Surrogate-model predictions

Q: What does ML-predicted r²SCAN+rVV10 give for tetragonal Zr3Te(110)/tetragonal AlGaAs2(112) [zincblende (110)] (remark: this method failed a lab check: work of separation)?
A: The interface separation energy is 3.15 J m-2.

Q: What does ML-predicted r²SCAN+rVV10 give for Fm-3m ZrB12(110) on P63/mmc Ti2AlN(0001)?
A: The interface separation energy is 5.65 J m-2.

Q: What does ML-predicted r²SCAN+rVV10 give for Fd-3m LiGa(110) on P63/mmc Tm(0001)?
A: The interface separation energy is 2.17 J m-2.

Q: What does ML-predicted r²SCAN+rVV10 give for orthorhombic GaO2H(100)/cubic CdO(100)?
A: The interface separation energy is 0.65 J m-2.

Q: What does ML-predicted r²SCAN+rVV10 give for Sr(111) on SiO2(0001) (quartz structure) (remark: this method failed a lab check: a work of adhesion's change between two substrates)?
A: The work of interfacial separation per unit area is 0.35 J m-2.

Task: estimate the ML-predicted r²SCAN+rVV10 result for Pm-3m Ca3SnO(110) on F-43m BeTe(110).
Answer: interface separation energy 0.59 J m-2

Task: estimate the ML-predicted r²SCAN+rVV10 result for P63/mmc VP(10-10) on P63/mmc Ru(0001).
Answer: interface separation energy 3.91 J m-2

Q: What does ML-predicted r²SCAN+rVV10 give for tetragonal Nb3B2(110)/SiO2(101) [P4_12_12] (remark: this method failed a lab check: work of separation)?
A: The interface separation energy is 2.89 J m-2.

Task: estimate the ML-predicted r²SCAN+rVV10 result for cubic SiC2N4(110)/cubic CdF2(111).
Answer: interface separation energy 0.24 J m-2

Q: What does ML-predicted r²SCAN+rVV10 give for C2/c Pd5B2(100) on Fd-3m LaPt2(111)?
A: The interface separation energy is 3.45 J m-2.

Q: What does ML-predicted r²SCAN+rVV10 give for I4/mcm Ta2Si(211) on P63/mmc C(0001)?
A: The interface separation energy is 0.48 J m-2.

Task: estimate the ML-predicted r²SCAN+rVV10 result for cubic Co2MnGe(110)/cubic PrPt2(110).
Answer: interface separation energy 3.19 J m-2